Properties predicted by machine learning for possibly hypothetical materials (not calculations).

We ran ML-r²SCAN on CaAl₃SbO₇ in Cmm2, orthorhombic and found that its predicted band gap Eg is 4.22 eV. We ran ML-HSE on BaSc₂Se₄ in Cmcm, orthorhombic and found that its predicted band gap Eg is 1.32 eV. When Nb₂Se(001) on Mg₂GeO₄(110) is calculated with ML-r²SCAN+rVV10 with HSE06 band edges (remark: this method failed a lab check), the barrier height ΦBn is 1.19 eV. We ran ML-HSE06 with spin–orbit coupling on the junction between In₀.₆₂₅Al₀.₂₅Ga₀.₁₂₅As and Hg₀.₄₃₇₅Zn₀.₂₅Mg₀.₃₁₂₅S₀.₅Se₀.₅ grown on InP(001) (remark: this method failed a lab check) and found that its conduction band discontinuity ΔEc (positive if higher in Hg₀.₄₃₇₅Zn₀.₂₅Mg₀.₃₁₂₅S₀.₅Se₀.₅) is -0.23 eV. When AlB₄ in Pnnm, orthorhombic is calculated with ML-revTPSS, the formation energy from the elements is 0.03 eV per atom. When I-42d CuAlTe2(001) on F-43m ZnTe(110) is calculated with ML-r²SCAN+rVV10 (remark: this method failed a lab check), the separation work is 0.38 J m-2. We ran ML-r²SCAN+rVV10 on a film of Cu(111) on β-gallia-structured Ga₂O₃(010) (remark: this method failed a lab check) and found that its ideal work of separation (W_sep) is 1.72 J m-2. When Tl₂SiAsS₃O in P1̄, triclinic is calculated with ML-vdW-DF3-opt2, the formation energy from the elements is -0.78 eV per atom.